{"formula": "Sr0.5Pb0.5Zr0.75Ti0.25O3/Ag0.5K0.5NbO3 heterojunction, (001) orientation, at the in-plane lattice constant of Sr0.5Pb0.5ZrO3", "xc": "an ML model of a dielectric-dependent hybrid+SOC", "remark": "this method failed a lab check", "hole barrier from the first layer into the second [eV]": 0.32}